We used a machine-learned model to estimate what the named method would give for every value below; these are not calculations or measurements. Some random noise has been added.

If you need the work of adhesion (energy per area to part the interface into relaxed surfaces, leaving the impurity where the energy is lower) for Bi(0001) on SiO2(110) (rutile structure) with a sheet density of 1.2e15 S atoms per cm² where the two meet (remark: not checked against measurements), ML-r2SCAN gives 0.2 J/m2.
In this work, the interface segregation energy (lowest-energy interface site minus semiconductor bulk site) for an interstitial Zn atom at the Si(001) face beneath a layer of WC (WC type) (remark: an idealized interface) at the ML-r2SCAN level is -1.2 eV.
Going by ML-r2SCAN+rVV10, the separation energy per unit area (after relaxation, impurity kept on the side that minimizes the energy) for Re(0001) on Ta-ended CuAl2-type Ta2B(001) with Cl impurities at 1.2e15 cm⁻² where the two meet (remark: this method has passed no lab check, and failed one on pairs that react) should be 0.6 J/m2.
The ML-HSE06 functional places the defect-pair binding energy (all species neutral, positive for attraction) for the nearest-neighbour configuration of Ag occupying one Ge site and Ta at an interstitial site in Ge (Fd-3m) at 2.3 eV.
ML-r2SCAN | Cl at an interstitial site sitting between the TaB2 film and the Si(110) surface (remark: an idealized interface) | bulk-to-interface segregation energy | -0.49 eV
In this work, the segregation energy (energy change on moving the dopant from inside the semiconductor to its most stable interface site) for one Mn atom in an interstitial position at the buried interface of Pd2Si-covered SiGe(110) (remark: an idealized interface) at the ML-r2SCAN level is -2.3 eV.
The relaxed work of separation (cost per unit area of detaching the film, with the impurity on the more favourable face) that ML-r2SCAN assigns to the Cr(110)/C-ended tungsten carbide-type WC(0001) boundary decorated with N at a coverage of 0.46 ML (remark: not checked against measurements) is 5.01 J/m2.
Question: For Na at an interstitial site in the first coordination shell of a single Te atom replacing Si in silicon, what is the binding energy (drop in energy from two distant neutral defects to one neutral pair) in ML-HSE06? Answer: about 0.7 eV.
Here the relaxed film-substrate work of separation for Al(001) bonded to rock salt-type LiF(001) with Mg at a dose of 5.6e14 cm^-2 in between (remark: not checked against measurements) is given by ML-r2SCAN as 0.3 J/m2.
This section concerns the nearest-neighbour configuration of substitutional Re on the Ga site and the Zn_In substitutional defect in InGaAs2 (P-4m2), whose binding energy (neutral pair relative to its separate neutral parts, positive if bound) in ML-HSE06 is about 0.4 eV.
Method: ML-r2SCAN+rVV10; property: work of separation; structure: the TiN(001)/caesium chloride-type RuSi(110) junction incorporating B at a dose of 1.4e15 cm^-2 (remark: this method has passed no lab check, and failed one on pairs that react); value: 2.1 J/m².
[ML-r2SCAN] The work of adhesion (energy per area to part the interface into relaxed surfaces, leaving the impurity where the energy is lower) for Pb(001) deposited over 1 ML of B on MnP-type NiSi(011) (remark: not checked against measurements) is 0.7 J/m².
For a system consisting of a single Ba atom replacing Ge paired with the Na interstitial at nearest-neighbour distance in SiGe, the ML-HSE06 pairing energy (isolated neutral defects minus neutral pair, positive if bound) is 2.05 eV.
For the nearest-neighbour pair of interstitial H and a single Be atom replacing Al in rhombohedral LaAlO3, the pair stabilization energy (energy saved by combining two neutral defects into a neutral complex) expected from ML-HSE06 is about 5.01 eV.
